Crystal; Space group; Functional; Bulk modulus [GPa]
Sc2NbN3; P4/mbm; ML-DFT-r2SCAN; 252
SrPb2NdGaTi3O12; P4/nmm; ML-DFT-r2SCAN; 137
Ca3Pd2Al3; Cmcm; ML-DFT-r2SCAN; 55
CdPdF6; R-3m; ML-DFT-r2SCAN; 47.3
Pr3MnSb3; C2/m; ML-r2SCAN+rVV10; 63
MoAlB4; P4mm; ML-DFT-r2SCAN; 237
Ba2InSnS5; Cmc21; ML-r2SCAN+rVV10; 43.1
Cs6PbS4; P63mc; ML-r2SCAN+rVV10; 16.5
Sc4Ti6GeW; P-62m; ML-DFT-r2SCAN; 98
CsNdBeSe3; P-1; ML-r2SCAN+rVV10; 26.8
RbAgMgSe2; Cmme; ML-r2SCAN+rVV10; 26.4
Y5PtIn4; P4/mmm; ML-DFT-r2SCAN; 68